Estimates, from a fitted model

# ML-estimated static dielectric constant; ML-estimated enthalpy of formation [eV atom⁻¹]
SrMg4Al2B6O17: 8.1 -3.1
Er4Sn(SeO)4: 18.8 -2.7
AgAs4IO6: 13.1 -1.1
CaW0.49Mo0.51O4: 10.5 -2.7
Sr5Ta1.89Nb2.11O15: 35.6 -3.3
Mn2ZnSi2O7: 9.6 -2.6
BaCaSO: 13.8 -2.7
Sr6ZrO8 (Fm-3m): 13.0 -3.3
Pb0.77Cd0.23F2: 24.5 -2.3
Be0.13Mg0.87O: 10.0 -3.1
Na3Ga3Dy4O12: 12.2 -2.9
LiAgMoO4: 8.0 -1.7
Al0.8Ga0.2N: 9.2 -1.5
CeTiVO6: 22.2 -3.2
Rb2V4O9: 10.2 -2.5
DySTaO6: 16.0 -2.7
La0.43Ca0.57MnO3: 26.8 -2.7
Ba0.82Ca0.18TiO3: 342 -3.5
Ba2FeInO5: 16.4 -2.4
Sr2ZnO3 (Immm): 13.4 -2.6
BaTa2In2O9: 34.2 -2.8
(NH4)2IrBr6 (Fm-3m): 5.4 -0.49
Nd3C2ClO8 (Pnma): 12.1 -2.9
CdZn(SeO3)2: 9.4 -1.2
LiVCdO4 (Pnma): 9.8 -2.2
RbAl2H7: 6.5 -0.19
BaHf0.36Ti0.64O3: 96 -3.5
In2W4O11: 19.1 -2.0
Mn2O6ScV: 16.0 -2.7
GdBa3RhO6: 17.0 -2.8
DyTiNbO6: 27.0 -3.4
Al2SeO6: 9.2 -2.3